Surrogate-model predictions

compound & method & remark & ideal work of separation [J m⁻²] \\
\hline
R-3 CaPtF6(11-20) on I-42d SiO2(101) & ML-estimated r2SCAN+rVV10 & - & 1.29 \\
Pbcn FeAl3Si2(110) on I4/mcm CuAl2(110) & ML-estimated r2SCAN+rVV10 & - & 2.56 \\
Cmcm BaCu4S3(010) on I-42m Cu2HgGeS4(110) & ML-estimated r2SCAN+rVV10 & - & 0.69 \\
Ta6S(100) [C2/c]/ZnP2(001) [P4_32_12] & ML-estimated r2SCAN+rVV10 & this method failed a lab check: work of separation & 1.85 \\
K3AuO(100) [Pm-3m]/Na2HgO2(001) [I4/mmm] & ML-estimated r2SCAN+rVV10 & - & 0.26 \\
F-43m GaAs(110) on P63/mmc YSF(10-10) & ML-estimated r2SCAN+rVV10 & - & 0.73 \\
SrPd2(100) [Fd-3m]/Cu2ZnSnS4(001) [I-4] & ML-estimated r2SCAN+rVV10 & this method failed a lab check: work of separation & 2.79 \\
Cs2P3(001) [Fmmm]/4H SiC(10-10) & ML-estimated r2SCAN+rVV10 & - & 0.59 \\
TaN(100) [Fm-3m]/Ta3Al2C(100) [P4_132] & ML-estimated r2SCAN+rVV10 & - & 4.16 \\
Hf5Si3(10-10) [P6_3/mcm]/LaCuO3(11-20) [R-3c] & ML-estimated r2SCAN+rVV10 & - & 7.07 \\
NiAs(10-10) [P6_3/mmc]/PtCoO2(01-12) [R-3m] & ML-estimated r2SCAN+rVV10 & - & 1.38 \\
Pm-3m NdZn(100) on P63/mmc Tl(0001) & ML-estimated r2SCAN+rVV10 & - & 1.6 \\
Cmcm NbB(111) on Fm-3m SrSe(100) & ML-estimated r2SCAN+rVV10 & this method failed a lab check: work of separation & 1.16 \\
VIr3(111) [Pm-3m]/Sr2Si(100) [Pnma] & ML-estimated r2SCAN+rVV10 & this method failed a lab check: work of separation & 1.68 \\
ZrPtGe(100) [Pnma]/Au2O3(110) [Fdd2] & ML-estimated r2SCAN+rVV10 & this method failed a lab check: work of separation & 6.43 \\
TiAl(101) [P4/mmm]/NiS(02-21) [R3m] & ML-estimated r2SCAN+rVV10 & - & 3.18 \\